## Zr₄Cu₂Mg (C2/m)
ML-r²SCAN results
volume-normalized absorption cross section of a small nanosphere in water (400–700 nm): 15.3 μm²/μm³

## Pt₆Pd₂Ni (C2/m)
ML-r²SCAN results
volume-normalized absorption cross section of a small nanosphere in water (400–700 nm): 12.5 μm²/μm³

## Hf₉Sr₄Ge₅N₇ (Cmcm)
ML-r²SCAN results
volume-normalized absorption cross section of a small nanosphere in water (400–700 nm): 13.9 μm²/μm³

## PdIrAuY (F-43m)
ML-r²SCAN results
volume-normalized absorption cross section of a small nanosphere in water (400–700 nm): 17.7 μm²/μm³

## YCuAl (C2/m)
ML-r²SCAN results
volume-normalized absorption cross section of a small nanosphere in water (400–700 nm): 22.8 μm²/μm³

## Ir₆PdPt (P4/mmm)
ML-r²SCAN results
volume-normalized absorption cross section of a small nanosphere in water (400–700 nm): 7.47 μm²/μm³

## Al₄Zr₅Ge (P4/mmm)
ML-r²SCAN results
volume-normalized absorption cross section of a small nanosphere in water (400–700 nm): 14.7 μm²/μm³

## MnTaGe (Pnma)
ML-r²SCAN results
volume-normalized absorption cross section of a small nanosphere in water (400–700 nm): 13.0 μm²/μm³

## IrMg₂As (P6₃/mmc)
ML-r²SCAN results
volume-normalized absorption cross section of a small nanosphere in water (400–700 nm): 16.2 μm²/μm³

## Ti₃ON₃ (I-43m)
ML-r²SCAN results
volume-normalized absorption cross section of a small nanosphere in water (400–700 nm): 6.82 μm²/μm³

## Ca2PdGa3Al4 (P-4m2)
ML-r²SCAN results
volume-normalized absorption cross section of a small nanosphere in water (400–700 nm): 10.9 μm²/μm³

## ZnMgBa₃ (Cmcm)
ML-r²SCAN results
volume-normalized absorption cross section of a small nanosphere in water (400–700 nm): 36.3 μm²/μm³